* Sc₃GeS₂ (0001) surface [P-3m1, No. 164]: ML-RPBE vacuum work function 3.93 eV
* terbium platinum phosphide TbPtP [P-6m2, No. 187], (0001) facet: ML-r2SCAN vacuum work function 2.35 eV
* intermetallic TaZn₄In (100) surface [F-43m, No. 216]: ML-r2SCAN vacuum work function 4.28 eV
* YHf₉Ag₂N₃O₂ (001) surface [P1, No. 1]: ML-r2SCAN vacuum work function 3.18 eV
* titanium cobalt iridium silicide Ti₂CoIr₂Si₂ [I-42d, No. 122], (110) facet: ML-r2SCAN vacuum work function 4.32 eV
* intermetallic PdSc (20-1) surface [P2₁/m, No. 11]: ML-r2SCAN vacuum work function 3.49 eV
* titanium vanadium boride TiVB₃ [Cmcm, No. 63], (151) facet: ML-r2SCAN vacuum work function 4.26 eV
* intermetallic LaIr₈ (211) surface [I4/mmm, No. 139]: ML-r2SCAN vacuum work function 4.22 eV
* intermetallic PrAu₂Al₂ (103) surface [I4/mmm, No. 139]: ML-r2SCAN vacuum work function 3.93 eV
* ScCo6Zn2Sn4 [P6/mmm], (0001) surface: ML-r2SCAN vacuum work function 4.73 eV
* Y3ReC3 [Cmcm], (111) surface: ML-r2SCAN vacuum work function 2.98 eV
* SrW2 [P6/mmm], (40-41) surface: ML-r2SCAN vacuum work function 2.62 eV
* uranium zirconium carbide UZr₃C₄ [I4₁32, No. 214], (100) facet: ML-r2SCAN vacuum work function 3.11 eV
* intermetallic CuSn (11-24) surface [P6₃/mmc, No. 194]: ML-RPBE vacuum work function 4.17 eV
* cesium manganese technetium oxide CsMnTc₂O₈ [C2/m, No. 12], (40-5) facet: ML-r2SCAN+U+rVV10 vacuum work function 5.16 eV
* gold germanide Au₅Ge [R32, No. 155], (01-12) facet: ML-r2SCAN vacuum work function 4.93 eV
* Pd (01-15) surface [R-3m, No. 166]: ML-r2SCAN+D4 vacuum work function 5.13 eV
* tantalum molybdenum carbide Ta₂MoC₃ [P6₃/mmc, No. 194], (10-11) facet: ML-r2SCAN vacuum work function 4.22 eV
* Sc12Ag9Ru9Pt2 [P4/mmm], (102) surface: ML-r2SCAN vacuum work function 3.94 eV
* iron scandium nitride FeScN₂ [P6₃/mmc, No. 194], (10-10) facet: ML-r2SCAN vacuum work function 4.00 eV
* Ba3YCu4O8 [P4/mmm], (100) surface: ML-r2SCAN vacuum work function 4.14 eV
* intermetallic LaY₂Cu₃ (113) surface [Amm2, No. 38]: ML-r2SCAN vacuum work function 3.09 eV
* Mn₂Si₃MoRh₃ (021) surface [Cmmm, No. 65]: ML-r2SCAN vacuum work function 4.34 eV
* intermetallic Nb₅Ir (010) surface [Cmmm, No. 65]: ML-r2SCAN vacuum work function 4.43 eV
* intermetallic Mg₄Zn₃Ga (10-14) surface [R-3m, No. 166]: ML-r2SCAN vacuum work function 3.80 eV
* HfVGe [I4/mmm], (001) surface: ML-r2SCAN vacuum work function 3.05 eV
* intermetallic Zr₅InPb₃ (10-10) surface [P6₃/mcm, No. 193]: ML-r2SCAN vacuum work function 4.23 eV
* neodymium yttrium carbide Nd₄YC₄ [C2/m, No. 12], (101) facet: ML-r2SCAN vacuum work function 2.79 eV
* CoBi₁₂Te₆Pt₂Au₉ (013) surface [Pmm2, No. 25]: ML-r2SCAN vacuum work function 4.39 eV
* Ag2HfSn [P4/nmm], (104) surface: ML-r2SCAN vacuum work function 4.42 eV
* ThOBr (100) surface [P4/nmm, No. 129]: ML-r2SCAN+rVV10 vacuum work function 2.72 eV
* intermetallic ZrZn (211) surface [Fm-3m, No. 225]: ML-r2SCAN vacuum work function 3.80 eV